(0 0 1) orthorhombic NiPt surface (space group Pmma); ML-DFT (r2SCAN); E_vac − EF 5.1 eV
LaPTe (space group P4/nmm), (001) surface; ML-r2SCAN+rVV10; E_vac − EF 5.4 eV
(1 0 1) tetragonal Cs8Ag surface (space group I4/m); ML-DFT (r2SCAN); E_vac − EF 1.9 eV
(1 0 2) tetragonal Y7In14Cu2AgS15 surface (space group I-4m2); ML-DFT (r2SCAN); E_vac − EF 3.8 eV
(0 1 0) orthorhombic W2Ge surface (space group Pnma); ML-r2SCAN+rVV10; E_vac − EF 4.7 eV
(1 0 0) orthorhombic Y2Pd3In5 surface (space group Cmc21); ML-DFT (r2SCAN); E_vac − EF 4.1 eV
Ca4Au3Al (space group R-3m), (11-20) surface; ML-r2SCAN+rVV10; E_vac − EF 3.0 eV
(21-30) hexagonal EuHg4P12Te surface (space group P-6); ML-r2SCAN+rVV10; E_vac − EF 4.6 eV